# Predictions of a model fitted to DFT for known or invented materials (not simulated directly)

interface of CdS0.75Te0.25 with Al0.5625Ga0.4375As0.375Sb0.625 (substrate: InP(001)) | ML-HSE06+SOC (remark: this method failed a lab check) | hole barrier from the first layer into the second -1.01 eV
interface of In0.25Al0.75As0.5625P0.4375 with In0.4375Ga0.5625As0.9375P0.0625 (substrate: GaAs(001)) | ML-HSE06+SOC (remark: this method failed a lab check) | hole barrier from the first layer into the second -0.70 eV
In0.8125Ga0.1875As/AlP0.25Sb0.75 on InP(110) | ML-HSE06+SOC (remark: this method failed a lab check) | hole barrier from the first layer into the second -0.07 eV
interface of In0.625Ga0.375P0.1875Sb0.8125 with Cd0.8125Mg0.1875S0.4375Se0.5625 (substrate: GaAs(001)) | ML-HSE06+SOC (remark: this method failed a lab check) | hole barrier from the first layer into the second 2.06 eV
InAs0.875Sb0.125/In0.625Al0.375As0.6875Sb0.3125 on GaSb(001) | ML-HSE06+SOC (remark: this method failed a lab check) | hole barrier from the first layer into the second 0.02 eV
interface of CdSe with Al0.4375Ga0.5625Sb (substrate: Zn0.625Cd0.375Te(001)) | ML-HSE06+SOC (remark: this method failed a lab check) | hole barrier from the first layer into the second -1.25 eV
interface of AlSb with InAs0.875P0.125 (substrate: InAs(001)) | ML-HSE06+SOC (remark: this method failed a lab check) | hole barrier from the first layer into the second 0.27 eV
Al0.4375Ga0.5625Sb/In0.5Ga0.5As0.25Sb0.75 on In0.375Al0.625Sb(110) | ML-HSE06+SOC (remark: this method failed a lab check) | hole barrier from the first layer into the second -0.06 eV
interface of In0.25Ga0.75As0.3125Sb0.6875 with Al0.0625Ga0.9375Sb (substrate: In0.9375Al0.0625As0.4375Sb0.5625(001)) | ML-HSE06+SOC (remark: this method failed a lab check) | hole barrier from the first layer into the second -0.02 eV
interface of In0.3125Ga0.6875As with MgS (substrate: Ge(110)) | ML-HSE06+SOC (remark: this method failed a lab check) | hole barrier from the first layer into the second 2.54 eV
interface of In0.8125Ga0.1875As with In0.9375Al0.0625P (substrate: AlAs0.1875Sb0.8125(110)) | ML-HSE06+SOC (remark: this method failed a lab check) | hole barrier from the first layer into the second 0.33 eV
interface of In0.8125Al0.1875As0.6875P0.3125 with In0.5625Al0.4375P (substrate: InP(001)) | ML-HSE06+SOC (remark: this method failed a lab check) | hole barrier from the first layer into the second 0.35 eV
Al0.5625Ga0.4375N/In0.125Al0.375Ga0.5N on Al0.0625Ga0.9375N(0001) | ML-HSE06+SOC (remark: this method failed a lab check) | hole barrier from the first layer into the second -0.25 eV
Si0.78125Ge0.21875/In0.875Al0.125P on GaAs(001) | ML-HSE06+SOC (remark: this method failed a lab check) | hole barrier from the first layer into the second 0.37 eV
In0.375Ga0.625As/Al0.4375Ga0.5625As on In0.75Al0.25As(001) | ML-HSE06+SOC (remark: this method failed a lab check) | hole barrier from the first layer into the second 0.11 eV
interface of AlAs0.75Sb0.25 with CdS0.375Se0.5Te0.125 (substrate: GaSb(001)) | ML-HSE06+SOC (remark: this method failed a lab check) | hole barrier from the first layer into the second 0.81 eV